Values estimated by a neural network for possibly hypothetical materials

We ran ML-r²SCAN+rVV10 on double-layer TiTaS4 (remark: this method failed a lab check) and found that its reversible work of separation per unit interface area is 0.34 J/m2. We ran ML-r²SCAN+rVV10 on double-layer CuCl2 (remark: this method failed a lab check) and found that its reversible work of separation per unit interface area is 0.21 J/m2. When Sr in Rh at 400 K is calculated with ML-r2SCAN meta-GGA, the segregation free energy at grain boundaries (ΔF_seg) is -1.9 eV. When hexagonal SnMg14Si(10-10) in P-6m2 is calculated with an ML model of the study of adsorption in HSE06+D4 (starting from r²SCAN's structures), the OH adsorption energy (HSE06+D4) is -1.7 eV. We ran ML-r2SCAN meta-GGA on orthorhombic Mg5La4Sr in Pmmm and found that its formation energy is -0.1 eV atom⁻¹. When the Sr0.5Pb0.5Zr0.25Ti0.75O3/YScO3 interface on KTaO3(001) is calculated with an ML model of a dielectric-dependent hybrid + spin-orbit coupling (remark: this method failed a lab check), the valence band discontinuity ΔEv (positive if higher in the first layer) is 0.9 eV. When orthorhombic Pd2Ca3P3(0 2 1) in Cmcm is calculated with ML-r2SCAN meta-GGA, the surface energy per unit area is 0.9 J/m2. We ran ML-r2SCAN meta-GGA on monoclinic Sr3Ge2Sb4(0 1 0) in Pc and found that its E_vac − E_VBM is 3.9 eV. When Zr2Ir2Ga in Immm is calculated with ML-r2SCAN meta-GGA, the estimated bandgap energy is 0.0 eV. We ran ML-r²SCAN+rVV10 on N16H39NaO6Ge3 in R3 and found that its effective mass of electrons is 0.6 m_e. When orthorhombic ZrSn2 in Pmmn is calculated with ML-r2SCAN meta-GGA, the ωp is 3.7 eV. When orthorhombic HfLa2Se5 in Pnma is calculated with ML-r²SCAN+rVV10, the incompressibility is 73 GPa. When AgTa0.25Nb0.75O3/KTaO3 on BiScO3(001) is calculated with an ML model of a dielectric-dependent hybrid + spin-orbit coupling (remark: this method failed a lab check), the conduction band discontinuity ΔEc (positive if higher in the second layer) is 0.5 eV. When Fe3W/a-Al2O3 is calculated with ML-r2SCAN meta-GGA (remark: a learned potential made the glass), the rigid work of separation is 2.2 J/m2. When a neutral Sc vacancy in Cu2ScZn in Fm-3m (Sc-rich) is calculated with ML-r2SCAN meta-GGA, the formation energy is 1.8 eV. We ran ML-r²SCAN+rVV10 with HSE06 band edges on Fm-3m ScS(100) on Cmcm InBr(010) (remark: this method failed a lab check) and found that its Schottky barrier Φn is -0.1 eV.